Surrogate-model predictions

{"compound": "rutile TiO2", "system": "W substituting for Ti with Li on the Ti sublattice as its nearest neighbour", "method": "ML-HSE06", "remark": "shallow levels aren't counted", "-1/-2 charge-state transition energy above the VBM [eV]": 2.88}
{"compound": "InGaZnO4", "space_group": "P2/m", "system": "complex of a N atom occupying an O site and Si in place of one O atom, an ordered alloy", "method": "surrogate HSE06", "remark": "shallow levels aren't counted", "transition level above valence band (+1/0) [eV]": 2.65}
{"compound": "alpha-Al2O3", "system": "interstitial Cu atom with a single C interstitial as its nearest neighbour", "method": "ML-HSE06", "remark": "shallow levels aren't counted", "ε(+2/+1) above the valence band maximum [eV]": 3.24}
{"compound": "Cu2O", "space_group": "Pn-3m", "system": "Hf_Cu-Sr_Cu complex", "method": "ML-HSE06", "remark": "shallow levels aren't counted", "position of the +1/0 level above the VBM [eV]": 1.43}
{"compound": "zinc-blende SiGe", "space_group": "F-43m", "system": "complex of magnesium replacing a germanium atom and a P_Si substitution, an ordered alloy", "method": "estimated HSE06", "remark": "shallow levels aren't counted", "+1/-1 ionization level above the VBM [eV]": 0.04}
{"compound": "3C-SiC", "system": "P-on-C substitution as a nearest neighbour of Sr on the C sublattice", "method": "estimated HSE06", "remark": "shallow levels aren't counted", "position of the +1/0 level above the VBM [eV]": 1.36}
{"compound": "rutile GeO2", "space_group": "P42/mnm", "system": "substitutional Ga on the Ge site paired with one Ga atom in place of a host Ge atom at nearest-neighbour distance", "method": "ML-predicted HSE06", "remark": "shallow levels aren't counted", "transition level above valence band (-1/-2) [eV]": 0.9}
{"compound": "β-Ga2O3", "space_group": "C2/m", "system": "Re_Ga-Ti_Ga pair", "method": "ML-predicted HSE06", "remark": "shallow levels aren't counted", "transition level above valence band (+1/0) [eV]": 3.68}
{"compound": "wurtzite AlN", "system": "Sn on Al's site next to interstitial C", "method": "ML-estimated HSE06", "remark": "shallow levels aren't counted", "energy of the +3/+2 transition above the valence band top [eV]": 1.01}
{"compound": "α-quartz SiO2", "space_group": "P3221", "system": "As-on-O substitution paired with Ga on the Si sublattice at nearest-neighbour distance", "method": "ML-HSE06", "remark": "shallow levels aren't counted", "-1/-2 thermodynamic level (from VBM) [eV]": 5.5}
{"compound": "monoclinic ZrO2", "system": "nearest-neighbour configuration of the V_Zr defect and substitutional P on the Zr site", "method": "ML-predicted HSE06", "remark": "shallow levels aren't counted", "(+1/0) level measured from the valence band maximum [eV]": 1.64}
{"compound": "silicon", "system": "complex of a Pt atom occupying a Si site and a Cu interstitial", "method": "estimated HSE06", "remark": "shallow levels aren't counted", "ε(+1/0) above the valence band maximum [eV]": 0.47}